Estimates, from a fitted model

Columns: ML-estimated high-frequency dielectric constant; ML-estimated formation enthalpy [eV/atom]
Rb3Mn3Cu3W7O30, 4.7, -2.08
RbFe(WO4)2, 3.5, -2.12
Sr2Se0.08V0.92O4, 4.8, -3.02
CdRh3F11, 3.4, -1.86
calcium ferrite-type strontium samarium oxide, 4.0, -3.59
FeCrDy2O6, 5.0, -3.01